formula	space group	method	bulk modulus [GPa]
Pb$_{2}$InNpBr$_{8}$	P2/m, no. 10	ML-r2SCAN+rVV10	16
HfScB$_{2}$	Amm2, no. 38	ML-r2SCAN	159
Pd$_{2}$Pt$_{9}$Zn	P4/mmm, no. 123	ML-r2SCAN	247
V3Ni2AgN5	P-3m1	ML-r2SCAN	225
TaGa$_{2}$CoB$_{5}$	P1, no. 1	ML-r2SCAN	193
CaLa$_{4}$Cu$_{11}$Si$_{2}$	I4/mmm, no. 139	ML-r2SCAN	77
Mg2CeAu3	Cmmm	ML-r2SCAN	78
Mn2Sn4Pb3O15	Cm	ML-r2SCAN+U+rVV10	140
CaAlPO	Pmc2$_{1}$, no. 26	ML-r2SCAN	71
Sc$_{8}$In$_{3}$Ga$_{21}$Ni$_{2}$	Im-3m, no. 229	ML-r2SCAN	88
Sc$_{4}$SrAgNi$_{2}$	C2/m, no. 12	ML-r2SCAN	53
Ca6Mg7Zn4Pd8	I4/mmm	ML-r2SCAN	58